These calculated values have been blurred a little, so none is exact

formula, case, functional, remark, binding energy of the complex for (In_Hf–Mg_Hf)^{×} formed from In_Hf′ + Mg_Hf^{•} (isolated defects minus complex) [eV]
m-hafnium dioxide, In_Hf-Mg_Hf pair, approximate hybrid DFT (HSE06), the host may rearrange around In_Hf–Mg_Hf(0); the host may rearrange around Mg_Hf(+1), 0.99